Estimates, from a fitted model

ML-estimated low-frequency dielectric constant
B₂Ba₄O₁₅P₂Pr₂ 12.1
Pb0.1Ba1.9DyNbCe0.018O6.04 48.8
Er₃NOSe₂ 16.1
HI₀.₀₃Br₀.₉₇ 4.69
Ba₅Ta₂.₅₃Nb₁.₄₇O₁₅ 29.5
Ni2S3O8 6.2
AgV3W2O12 29.3
CsH₂I₃O₉ 9.0
Pb₀.₇₅Sr₀.₂₅Se 95
B₅BrSr₂Te₉ 11.4
FeNiO₅SrTb 21.1
Li0.05Ti0.02Ni0.3162Ba0.6138O 17.9
Cd₂GeO₆Pd 15.9
Ba₂MgO₇Pb₂ 18.1
Nb₂O₇Rb₂Sr 39.9
Pb₀.₉₈Ba₀.₀₂Se 255
Ag₂Co₂Cr₄S₈Te 14.7
AuNO 6.8
Cu3P3H6IO13 6.3
Ge₃O₉SrTi 12.6
YAs₀.₉₉Sb₀.₀₁Se₄ 12.8
SrNbI5O16 13.9
B₀.₈₅Al₀.₁₅As 9.8
O₈RbS₂Sb 11.9
EuNbO₆Sr₂ 31.5
Ca₁₁Mo₆O₂₃S₃Sb₂ 14.5
Cr₀.₈Ga₁.₂O₃ 12.3
Al₆S₁₂W 10.2
Br₁₂IRbSi₃ 4.69
Li3Ta3Si2Ge3O19 12.5
CuO₆RuSc₂ 22.4
Ba₂InNb₀.₈Ru₀.₂La₀.₀₃₆O₆.₀₅₄ 29.5